Output of a DFT surrogate for known or invented materials (not simulated directly).

At the ML-r²SCAN level, Zr3ZnSb4 (P2/c, No. 13) shows an Im ε_inter at ħω = 1 eV of 23.7. According to ML-r2SCAN with spin–orbit coupling, Gd2TeSeCl2 (P3m1, No. 156) has a r2SCAN gap with SOC of 1.26 eV. According to ML-r²SCAN, Sc2CoPd (Fm-3m) has an unscreened free-electron (Drude) plasma energy of 4.70 eV. At the ML-r2SCAN with HSE06 band edges level, Ca2N on InGaAs2(110) (remark: this method failed a lab check) shows a p-type Schottky barrier height of 0.67 eV. At the ML-r²SCAN level, Li7Bi2 (P-3m1) shows an electronic density of states at the Fermi level N(E_F) of 0.156 per eV per atom. At the ML-r²SCAN level, GaSrCaSi (Amm2, No. 38) shows a lowest unscreened intraband plasma energy over electric-field directions of 1.17 eV. According to ML-r²SCAN, Mg4Cl15Cu (P4/mmm) has a spin polarisation of the current of -47 %. At the ML-r2SCAN+rVV10 level, NpSrTl2Te4 (P2/m, No. 10) shows an energy distance to the next-lowest conduction band with the same spin orientation of 0.01 eV. According to ML-r²SCAN, Mn2WTi3 (P4/mmm, No. 123) has a minimum reflectance of the dip of 46.1 %. According to ML-r2SCAN+rVV10 shifted to the HSE06 gap, CdSrBr4 (R-3m, No. 166) has a Δn (long-wavelength limit) of 0.0224. According to ML-r2SCAN+U, FeGeSbPtO8 (Pm, No. 6) has a bulk modulus of elasticity of 216 GPa. At the ML-r²SCAN level, Ga3AuLa2 (Pmm2, No. 25) shows a −ε_1/ε_2 at 633 nm of 0.06. According to ML-r2SCAN+rVV10, ScLa10BAs12 (Pbam, No. 55) has a universal anisotropic index of 0.42. According to ML-r²SCAN, Ga4Ir4Ba3 (Cmcm, No. 63) has a ρλ product along the least favorable axis of 46.2 ×10⁻¹⁶ Ω m². At the ML-r²SCAN level, GaPtRhMn (I-4m2, No. 119) shows a resistivity–mean free path product (ρλ) of 28.4 ×10⁻¹⁶ Ω m². At the ML-r²SCAN level, Ir9Fe6V2Al17 (P63/mmc, No. 194) shows an average sound velocity of 3.44 km/s. According to ML-r2SCAN with spin–orbit coupling, BaAs3S2O4 (C2/m, No. 12) has a spin splitting of the conduction band of 0.0 meV. At the ML-r2SCAN+U level, Ni2Zn2TiGeO8 (P4/mmm, No. 123) shows a J_s of 0.003 T. At the ML-r²SCAN level, Y3Pt3Mn2Al (Amm2) (remark: probably metallic, and in good metals electrons carry most of the heat) shows a κ_min of 0.641 W/m·K. According to ML-r²SCAN, Er6Ni9Sb12PdPt2 (Cmmm, No. 65) has an electrical resistivity times electron mean free path (ρ·λ) for transport along the best axis of 16.1 ×10⁻¹⁶ Ω m². According to ML-r2SCAN+rVV10 shifted to the HSE06 gap, C10H20O6 (P21, No. 4) has a RI at 589 nm of 1.56. At the ML-r²SCAN level, PtCaY2Ba (P4/mmm, No. 123) shows a hyperbolic bandwidth of 0.000 eV. According to ML-r²SCAN, Al8Fe (I4/mmm, No. 139) has an intensity reflection coefficient at 650 nm of 74.6 %. According to ML-r2SCAN+rVV10 and r2SCAN, Sr6TeAs2At2Pt (Pmn21, No. 31) has an effective LO phonon energy ħω_LO of 16.4 meV.